According to ML-DFT-r2SCAN, RuAgGa8Sc2 (Immm) has an ω_p of 3.69 eV.
At the ML-r2SCAN+rVV10 level, Mg3Zr4TiN3 (R-3m) shows an ω_p of 3.00 eV.
At the ML model of the bands' velocities (r2SCAN, with PBEsol's spin-orbit correction) level, PbTe3 (Im-3m) shows a Drude plasma frequency calculated with r2SCAN of 7.44 eV.
According to ML-DFT-r2SCAN, AcSc4GaAsC4 (Cm) has an ω_p of 2.63 eV.
According to ML-DFT-r2SCAN, Ti3MgAl2 (P-3m1) has an ω_p of 2.18 eV.
According to ML-DFT-r2SCAN, HfRuCoMn (F-43m) has an ω_p of 3.64 eV.
According to ML-DFT-r2SCAN, Ti4SiC2Sb (Imm2) has an ω_p of 3.92 eV.
At the ML-DFT-r2SCAN level, Al72La23Sr (P-6m2) shows an ω_p of 2.26 eV.
According to ML-r2SCAN, from the Fermi surface, YTiAu6 (Pmm2) has a ⟨ω_p⟩ of 3.64 eV.
At the ML-DFT-r2SCAN level, Ag3CuMg4 (P4/mmm) shows an ω_p of 7.97 eV.
According to ML-DFT-r2SCAN, Au4TiMg (Cmmm) has an ω_p of 3.66 eV.
According to ML-DFT-r2SCAN, ZnAl6MgLa (Pmm2) has an ω_p of 5.16 eV.
According to ML-DFT-r2SCAN, Fe2Nb (P-62c) has an ω_p of 2.36 eV.
According to ML-DFT-r2SCAN, Co7Ga2TiY4B3 (R3m) has an ω_p of 1.98 eV.
At the ML-r2SCAN+rVV10 level, Rh2AgGeTe4 (I-42m) shows an ω_p of 2.63 eV.
According to ML-DFT-r2SCAN, Ni2Pt9Zn (P4/mmm) has an ω_p of 4.75 eV.
According to ML-DFT-r2SCAN, Cu2SnGeAs4 (I-4) has an ω_p of 3.96 eV.
According to ML-DFT-r2SCAN, Sc2WSi2 (P4/mbm) has an ω_p of 3.19 eV.
At the ML-DFT-r2SCAN level, Ga3Zn3Mg12CaSr (R3m) shows an ω_p of 3.87 eV.
At the ML-DFT-r2SCAN level, AlPt6Au (P4/mmm) shows an ω_p of 5.68 eV.
According to ML-DFT-r2SCAN, SrCa4ZnAg3Au2 (Cm) has an ω_p of 3.70 eV.
According to ML-DFT-r2SCAN, CoGeSi (F-43m) has an ω_p of 6.47 eV.
At the ML-DFT-r2SCAN level, Ga2KH2 (P-3m1) shows an ω_p of 2.74 eV.
At the ML-DFT-r2SCAN level, LaRu2Ga2 (I4/mmm) shows an ω_p of 3.71 eV.
According to ML-DFT-r2SCAN, Ca6Ag2In (Immm) has an ω_p of 2.26 eV.
At the ML-DFT-r2SCAN level, Sr3Cu4Si4 (Immm) shows an ω_p of 4.01 eV.
According to ML-DFT-r2SCAN, Mg3IrPd2 (Cmmm) has an ω_p of 5.25 eV.
At the ML-DFT-r2SCAN level, Hf3Ni8Al (P-62c) shows an ω_p of 2.45 eV.
At the ML-DFT-r2SCAN level, CuZnY4 (C2/c) shows an ω_p of 2.04 eV.
According to ML-DFT-r2SCAN, CrTa2Si6 (C222) has a Drude plasma frequency calculated with r2SCAN of 2.17 eV.
According to ML-DFT-r2SCAN, Ti6KBi (Amm2) has an ω_p of 1.43 eV.
According to ML-DFT-r2SCAN, Pd2Re2Th2C (C2/m) has an ω_p of 3.08 eV.